All values below are estimates from a machine-learned model of what the named method would give, not calculations or measurements. Some random noise has been added.

Within the estimated r2SCAN approximation, the segregation energy (final minus initial energy as the dopant leaves the semiconductor interior for the best interface site) for substitutional Bi at the buried interface of EuSi2-covered Si(001) (remark: an idealized interface) takes the value -1.4 eV.
The entry for La3In (relaxed from COD 1538828) on SiGe(110) with substitutional Bi at the interface (remark: an idealized interface) records the estimated r2SCAN segregation energy per atom (most stable interface position minus a position inside the semiconductor) as about -1.8 eV.
For one Au atom in an interstitial position at the junction of Re (hcp) and Si(111) (remark: an idealized interface), the estimated r2SCAN interfacial dopant segregation energy is about -1.0 eV.
With exchange and correlation described by estimated r2SCAN, the interface segregation energy for an interface between HfGe (FeB type) and Si(111) containing a single S atom replacing Si (remark: an idealized interface) is about -2.72 eV.
We report the estimated r2SCAN segregation energy per dopant atom for the Co_i defect in the interfacial region of Be/Ge(110) (remark: an idealized interface) as about -3.0 eV.
Next is one Li atom in an interstitial position at the buried interface of ZrNi2Si2-covered Si(001) (remark: an idealized interface), where estimated r2SCAN puts the segregation energy per dopant atom at -0.3 eV.
The dopant segregation energy (positive if the dopant prefers the semiconductor interior to every interface site) that estimated r2SCAN assigns to one Mo atom in an interstitial position at the plane of contact between Pd and Ge(001) (remark: an idealized interface) is about -2.60 eV.
The estimated r2SCAN data give the segregation energy (energy change on moving the dopant from inside the semiconductor to its most stable interface site) for a single Sn atom replacing Si at the buried interface of NiSi (MnP type)-covered SiGe(110) (remark: an idealized interface) as 0.3 eV.
For the minimum segregation energy (interface minus semiconductor interior, at the most favourable site) for substitutional Sn on the Si site at the buried interface of amorphous B0.9Hf0.1O1.55-covered Si(001) (remark: an idealized interface; a learned potential made the glass), the estimated r2SCAN value is -0.3 eV.
The bulk-to-interface segregation energy obtained with estimated r2SCAN for YRh2 (relaxed from COD 1537870) on Si(001) with one Te atom in place of a host Si atom at the interface (remark: an idealized interface) is about -2.2 eV.
When interstitial H placed at the NiSi2-on-Ge(110) interface (remark: an idealized interface) is treated with estimated r2SCAN, the bulk-to-interface transfer energy (dopant energy at the best interface site minus that in the semiconductor) is about -1.44 eV.
Property: segregation energy per dopant atom; system: a single Nb interstitial at the amorphous Nb2O5/Si(001) interface (remark: an idealized interface; a learned potential made the glass); estimated r2SCAN value: -0.5 eV.
We consider a single Al atom replacing Si at the boundary between SiGe(001) and a film of Sc3Si5 (AlB2 type with ordered vacancies) (remark: an idealized interface), for which the estimated r2SCAN best-site segregation energy is about -0.6 eV.
Density functional theory with estimated r2SCAN puts the segregation energy per dopant atom for one B atom in place of a host Ge atom at the plane of contact between TiSi (FeB type) and Ge(111) (remark: an idealized interface) at about -1.0 eV.
The estimated r2SCAN prediction for the segregation energy (energy change on moving the dopant from inside the semiconductor to its most stable interface site) of the Be_Si substitutional defect sitting between the Mo2C (ζ-Fe2N type) film and the SiGe(001) surface (remark: an idealized interface) is -1.3 eV.
The estimated r2SCAN value of the interfacial segregation energy (energy at the preferred interface site, taking the semiconductor interior as zero) for one Na atom in an interstitial position placed at the Gd (hcp)-on-SiGe(110) interface (remark: an idealized interface) is -4.28 eV.
